# Output of a DFT surrogate

Q: What does ML-r²SCAN give for Hf4Nb2Fe7 [R-3m]?
A: The cohesion energy is 5.66 eV per atom.

Task: estimate the ML-r²SCAN result for Ge4Te5 [I4/m, No. 87].
Answer: cohesion energy 2.94 eV per atom

Q: What does ML-r²SCAN give for Sc14In3PSe16 [Pbcm]?
A: The cohesion energy is 4.87 eV per atom.

Task: estimate the ML-r²SCAN result for Na2GeO3(O2) [P2/c, No. 13].
Answer: cohesion energy 3.89 eV per atom

Task: estimate the ML-r²SCAN result for SrAg2Au [Cmcm, No. 63].
Answer: cohesion energy 3.12 eV per atom

Task: estimate the ML-r²SCAN result for ScTiW2 [F-43m, No. 216].
Answer: cohesion energy 5.96 eV per atom

Q: What does ML-r2SCAN+rVV10 give for Rb2SnAs2 [Ibam, No. 72]?
A: The cohesion energy is 2.76 eV per atom.

Task: estimate the ML-r2SCAN+rVV10 result for SrSn3Te4 [Pm, No. 6].
Answer: cohesion energy 3.46 eV per atom